Rough figures, taken from calculations and perturbed at random.

For the charge-state transition level (−2/−3) referenced to the VBM for Ti on Si's site next to a vacancy of N in β-Si3N4 (P63/m), the approximate PBE0 value is about 6.18 eV.
We report the approximate r²SCAN charge-state transition level (0/−1) referenced to the VBM for the point defect N_C in cubic C (Fd-3m) as 3.53 eV.
Applied to the V_O–N_O center in monoclinic HfZrO4 (Pc, alloy with ordered site occupancy) (remark: a level of N_O–v_O may be missing), approximate HSE06 gives the charge-state transition level (+3/+1) referenced to the VBM as about 2.53 eV.
The approximate HSE06 prediction for the charge-state transition level (0/−2) referenced to the VBM of B on C's site next to interstitial F in 4H-SiC (P63mc) is about 2.42 eV.
Next is a vacancy of N next to interstitial H in wurtzite AlN (P63mc) (remark: at or just beyond a band edge in HSE06), where approximate r²SCAN puts the charge-state transition level (−2/−3) referenced to the VBM at about 5.21 eV.
